Estimated by a model fitted to DFT

{"compound": "P213 RhSi(100) on Pm-3n V3Ge(100)", "method": "ML-predicted r2SCAN+rVV10", "work of separation [J/m²]": 4.04}
{"compound": "I4/mcm Zr2Si(001) on P21/m Nb2Se3(10-1)", "method": "ML-predicted r2SCAN+rVV10", "work of separation [J/m²]": 2.39}
{"compound": "film of ζ-Fe2N-type W2C(010) on hexagonal Nb5N6(0001)", "method": "ML-predicted r2SCAN+rVV10", "work of separation [J/m²]": 2.79}
{"compound": "SrMoO4(001) (scheelite structure) covered by Ag(001)", "method": "ML-predicted r2SCAN+rVV10", "remark": "this method failed a lab check: a work of adhesion's change between two substrates", "work of separation [J/m²]": 0.55}
{"compound": "film of cubic LaZn(110) on γ-Ni(100)", "method": "ML-predicted r2SCAN+rVV10", "work of separation [J/m²]": 3.49}
{"compound": "film of hexagonal TaSi2(0001) on B2 SmRh(111)", "method": "ML-predicted r2SCAN+rVV10", "work of separation [J/m²]": 3.88}
{"compound": "film of Cu3Au-type VIr3(100) on oP10-CrB4(101)", "method": "ML-predicted r2SCAN+rVV10", "work of separation [J/m²]": 5.53}
{"compound": "film of tetragonal WSi2(110) on monoclinic Ba2Bi2O5(10-1)", "method": "ML-predicted r2SCAN+rVV10", "remark": "this method failed a lab check: work of separation", "work of separation [J/m²]": 1.35}
{"compound": "film of cubic LuPd(100) on orthorhombic Y3TaO7(010)", "method": "ML-predicted r2SCAN+rVV10", "remark": "this method failed a lab check: work of separation", "work of separation [J/m²]": 1.49}
{"compound": "SrHfO3(001) (orthorhombic perovskite structure) covered by Pd(001)", "method": "ML-predicted r2SCAN+rVV10", "remark": "this method failed a lab check: a work of adhesion's change between two substrates", "work of separation [J/m²]": 1.5}
{"compound": "film of body-centered cubic W(110) on orthorhombic P(010)", "method": "ML-predicted r2SCAN+rVV10", "remark": "this method failed a lab check: work of separation", "work of separation [J/m²]": 2.93}
{"compound": "Im-3m Ta(110) on I4/m Ti5Se4(110)", "method": "ML-predicted r2SCAN+rVV10", "work of separation [J/m²]": 2.39}
{"compound": "P4/mmm CuAu(001) on Pm-3m VRh3(111)", "method": "ML-predicted r2SCAN+rVV10", "work of separation [J/m²]": 3.87}
{"compound": "film of M'-type GdTaO4(010) on orthorhombic YF3(101)", "method": "ML-predicted r2SCAN+rVV10", "work of separation [J/m²]": 0.89}
{"compound": "film of monoclinic MnPS3(001) on cubic PbSe(100)", "method": "ML-predicted r2SCAN+rVV10", "work of separation [J/m²]": 0.3}
{"compound": "film of hexagonal NbN(10-10) on 1T-PtTe2(0001)", "method": "ML-predicted r2SCAN+rVV10", "work of separation [J/m²]": 0.45}
{"compound": "film of tetragonal TiAl(101) on rhombohedral Ni3C(11-23)", "method": "ML-predicted r2SCAN+rVV10", "work of separation [J/m²]": 4.52}
{"compound": "film of cubic Laves phase NdMg2(111) on PuBr3-type DyCl3(001)", "method": "ML-predicted r2SCAN+rVV10", "remark": "this method failed a lab check: work of separation", "work of separation [J/m²]": 1.15}
{"compound": "film of ε-GaSe(0001) on β-BaO2H2(001)", "method": "ML-predicted r2SCAN+rVV10", "work of separation [J/m²]": 0.29}
{"compound": "film of orthorhombic Ag3Sn(001) on trigonal SnSe2(0001)", "method": "ML-predicted r2SCAN+rVV10", "remark": "this method failed a lab check: work of separation", "work of separation [J/m²]": 0.52}
{"compound": "film of hexagonal LaZn5(11-21) on orthorhombic Sr2Ge(100)", "method": "ML-predicted r2SCAN+rVV10", "remark": "this method failed a lab check: work of separation", "work of separation [J/m²]": 1.29}
{"compound": "P63/mmc Hf(10-11) on P6/mmm NdGa2(10-11)", "method": "ML-predicted r2SCAN+rVV10", "work of separation [J/m²]": 2.95}
{"compound": "Fm-3m Th(111) on R-3m Pt2Te3(0001)", "method": "ML-predicted r2SCAN+rVV10", "work of separation [J/m²]": 1.71}
{"compound": "Im-3m W(110) on Pm-3n V3Si(110)", "method": "ML-predicted r2SCAN+rVV10", "work of separation [J/m²]": 5.52}
{"compound": "film of TiO2(112) [I41/amd] on monoclinic InGa3N4(010) [wurtzite (11-20)]", "method": "ML-predicted r2SCAN+rVV10", "work of separation [J/m²]": 2}
{"compound": "Cmcm TiSi2(021) on P21212 Pd7Se4(010)", "method": "ML-predicted r2SCAN+rVV10", "work of separation [J/m²]": 2.86}
{"compound": "Fm-3m Co2FeAl(100) on R-3m Ba3Nb2O8(01-12)", "method": "ML-predicted r2SCAN+rVV10", "remark": "this method failed a lab check: work of separation", "work of separation [J/m²]": 0.95}
{"compound": "Pm-3m TmTl(111) on Imma BaAg2(011)", "method": "ML-predicted r2SCAN+rVV10", "work of separation [J/m²]": 1.38}
{"compound": "P213 PdGa(111) on P63/mmc Ti(0001)", "method": "ML-predicted r2SCAN+rVV10", "work of separation [J/m²]": 4}
{"compound": "film of cubic Laves phase LuIr2(110) on hexagonal MgB2(10-11)", "method": "ML-predicted r2SCAN+rVV10", "work of separation [J/m²]": 3.67}
{"compound": "film of orthorhombic HfSi(110) on monoclinic InTaO4(110)", "method": "ML-predicted r2SCAN+rVV10", "remark": "this method failed a lab check: work of separation", "work of separation [J/m²]": 2.31}
{"compound": "film of hexagonal WC(10-11) on tetragonal Ga2AsP(100) [zincblende (110)]", "method": "ML-predicted r2SCAN+rVV10", "remark": "this method failed a lab check: work of separation", "work of separation [J/m²]": 2.37}